# Estimates from a network trained on simulations for real and hypothetical materials (not calculations)

Q: What does ML-r2SCAN+rVV10 and r2SCAN give for BeLi₂Cl₄ (I-4, #82)?
A: The strongest infrared line's intensity is 770 km/mol.

Task: estimate the ML-r2SCAN+rVV10 and r2SCAN result for V₂BaO₂F₈ (P-1, #2).
Answer: strongest infrared line's intensity 1086 km/mol

Task: estimate the ML-r2SCAN+U and HSE06 result for MnErO₄ (I4₁22, #98).
Answer: strongest infrared line's intensity 1928 km/mol

Task: estimate the ML-r2SCAN result for Cs2ZnCdF6 (P-1).
Answer: strongest infrared line's intensity 408 km/mol

Q: What does ML-r2SCAN give for HfCa₆O₈ (P1, #1)?
A: The strongest infrared line's intensity is 1934 km/mol.

Task: estimate the ML-r2SCAN+U and HSE06 result for MnSc₂O₁₀Sr₂ (P2₁/c, #14).
Answer: strongest infrared line's intensity 1798 km/mol

Q: What does ML-r2SCAN give for In₃AlP₈ (Pmma, #51)?
A: The strongest infrared line's intensity is 459 km/mol.

Q: What does ML-r2SCAN+rVV10 and HSE06 give for MnMgTeSe (R3m, #160)?
A: The strongest infrared line's intensity is 356 km/mol.

Q: What does ML-r2SCAN give for CaZn2SiGe3O11 (P-1)?
A: The strongest infrared line's intensity is 1347 km/mol.

Task: estimate the ML-r2SCAN+U and HSE06 result for MoAlCu₂O₄ (P-3m1, #164).
Answer: strongest infrared line's intensity 2128 km/mol

Q: What does ML-r2SCAN give for TaYO₄ (P-1, #2)?
A: The strongest infrared line's intensity is 892 km/mol.

Task: estimate the ML-r2SCAN result for V₃ScO₉ (C2/c, #15).
Answer: strongest infrared line's intensity 4709 km/mol

Q: What does ML-r2SCAN give for Li₃ScB₂S₆ (P2₁/c, #14)?
A: The strongest infrared line's intensity is 1331 km/mol.

Task: estimate the ML-r2SCAN+U and HSE06 result for CoBaGe₂O₆ (C2/c, #15).
Answer: strongest infrared line's intensity 967 km/mol

Q: What does ML-r2SCAN give for BaSnB₂O₆ (R-3, #148)?
A: The strongest infrared line's intensity is 5403 km/mol.

Q: What does ML-r2SCAN+U and HSE06 give for ZrFe₃Bi₃BaO₁₂ (R3, #146)?
A: The strongest infrared line's intensity is 4513 km/mol.

Task: estimate the ML-r2SCAN+U and PBEsol+U result for SrO2 (P4/ncc).
Answer: strongest infrared line's intensity 331 km/mol

Task: estimate the ML-r2SCAN+rVV10 and r2SCAN result for PtGeSeS₂ (C2/m, #12).
Answer: strongest infrared line's intensity 235 km/mol

Task: estimate the ML-r2SCAN+rVV10 and r2SCAN result for SnGa₄Sb₂Te (I-42m, #121).
Answer: strongest infrared line's intensity 271 km/mol

Q: What does ML-r2SCAN give for SrTeO₄ (P2₁/c, #14)?
A: The strongest infrared line's intensity is 447 km/mol.

Task: estimate the ML-r2SCAN result for ZnCN₂ (I-42d, #122).
Answer: strongest infrared line's intensity 3042 km/mol

Task: estimate the ML-r2SCAN result for Bi₂Sn₆GdClO₁₂ (Pnma, #62).
Answer: strongest infrared line's intensity 3036 km/mol

Task: estimate the ML-r2SCAN result for K2Zn3O4 (C2/c).
Answer: strongest infrared line's intensity 743 km/mol

Q: What does ML-r2SCAN+U and HSE06 give for Ce₂O₂Te (I4/mmm, #139)?
A: The strongest infrared line's intensity is 3558 km/mol.